Si$_{0.6}$Tm$_{0.4}$O$_{1.8}$/single-layer WSe$_2$ interface | ML-r²SCAN with hybrid band edges (remark: a learned potential made the glass; this method failed a lab check; 4f levels left out) | CBO (barrier for electrons) 1.96 eV
Ge$_{0.5}$Ta$_{0.5}$O$_{1.37}$N$_{0.59}$/SiGe interface | ML-r²SCAN with hybrid band edges (remark: a learned potential made the glass; this method failed a lab check) | CBO (barrier for electrons) 0.81 eV
AlP$_{0.78}$O$_{0.33}$/single-layer WS$_2$ interface | ML-r²SCAN with hybrid band edges (remark: a learned potential made the glass; this method failed a lab check) | CBO (barrier for electrons) 1.02 eV
Ge$_{0.3}$Si$_{0.7}$O$_2$/GaN interface | ML-r²SCAN with hybrid band edges (remark: a learned potential made the glass; this method failed a lab check) | CBO (barrier for electrons) 2.75 eV
La$_{0.7}$Ti$_{0.3}$O$_{1.65}$/InGaAs$_2$ interface | ML-r²SCAN with hybrid band edges (remark: a learned potential made the glass; this method failed a lab check) | CBO (barrier for electrons) 2.76 eV
Zr$_{0.6}$La$_{0.4}$O$_{1.8}$/GaN interface | ML-r²SCAN with hybrid band edges (remark: a learned potential made the glass; this method failed a lab check) | CBO (barrier for electrons) 1.61 eV
amorphous Ti2La2O7 on Si3Ge | ML-r²SCAN with hybrid band edges (remark: a learned potential made the glass; this method failed a lab check) | CBO (barrier for electrons) 1.46 eV
Tm$_{0.4}$B$_{0.6}$O$_2$/GaN interface | ML-r²SCAN with hybrid band edges (remark: a learned potential made the glass; this method failed a lab check; 4f levels left out) | CBO (barrier for electrons) 3.27 eV
Ta$_{0.6}$Be$_{0.4}$O$_{1.9}$/GaN interface | ML-r²SCAN with hybrid band edges (remark: a learned potential made the glass; this method failed a lab check) | CBO (barrier for electrons) 1.53 eV
Sr$_{0.6}$La$_{0.4}$O$_{1.2}$/4H-SiC interface | ML-r²SCAN with hybrid band edges (remark: a learned potential made the glass; this method failed a lab check) | CBO (barrier for electrons) -0.47 eV
amorphous Al0.7Tm0.3O1.5 on GaN | ML-r²SCAN with hybrid band edges (remark: a learned potential made the glass; this method failed a lab check; 4f levels left out) | CBO (barrier for electrons) 2.20 eV
Ga$_{0.7}$Si$_{0.3}$O$_{1.65}$/4H-SiC interface | ML-r²SCAN with hybrid band edges (remark: a learned potential made the glass; this method failed a lab check) | CBO (barrier for electrons) -0.16 eV
Ta$_{0.8}$Mg$_{0.2}$O$_{2.2}$/4H-SiC interface | ML-r²SCAN with hybrid band edges (remark: a learned potential made the glass; this method failed a lab check) | CBO (barrier for electrons) 0.42 eV
amorphous P0.7Y0.3O2.2 on GaN | ML-r²SCAN with hybrid band edges (remark: a learned potential made the glass; this method failed a lab check) | CBO (barrier for electrons) 4.21 eV
Ga$_{0.7}$La$_{0.3}$O$_{1.29}$N$_{0.14}$/Ge interface | ML-r²SCAN with hybrid band edges, after melting in r²SCAN (remark: this method failed a lab check) | CBO (barrier for electrons) 1.40 eV
TaN$_{0.65}$O$_{1.52}$/single-layer MoTe$_2$ interface | ML-r²SCAN with hybrid band edges (remark: a learned potential made the glass; this method failed a lab check) | CBO (barrier for electrons) 0.18 eV